Formula; Symmetry; Functional; ε(0)
Cu3NbTeSe3; R3m; ML-DFT-r2SCAN; 7.7
F6IrZn; R-3, no. 148; ML-PBEsol+U; 6.31
BaS2SeSi; P21/c, no. 14; ML-DFT-r2SCAN; 10.3
Sb2InS4Cl; C2/m; ML-r2SCAN and r2SCAN+rVV10; 41.9
Ag3B4F21Lu2; R-3, no. 148; ML-DFT-r2SCAN; 5.74
CeO3Y; Pnma, no. 62; ML-DFT-r2SCAN; 30.0
Be2Si6GeAs5; P4/mmm; ML-DFT-r2SCAN; 11.3
Li2O9Ti4; C2/m, no. 12; ML-DFT-r2SCAN; 21.6
BeCdF8KMo; R-3, no. 148; ML-r2SCAN+U and HSE06; 6.52
Al22GaGdGe6O48; P1, no. 1; ML-r2SCAN and HSE06; 9.6
HfLa2MgO6; Ibca, no. 73; ML-r2SCAN, with HSE06's ε∞; 20.8
Ag2AuCrF6; C2/m, no. 12; ML-DFT-r2SCAN; 7.8
BaSrMo2O8; R-3; ML-DFT-r2SCAN; 9.9
FeGaIn2O6; P-1, no. 2; ML-DFT-r2SCAN; 14.9
Be6In2Mn3N18W5; I-42m, no. 121; ML-r2SCAN and HSE06; 12.5
AlIn2P3; P3m1, no. 156; ML-HSEsol; 10.8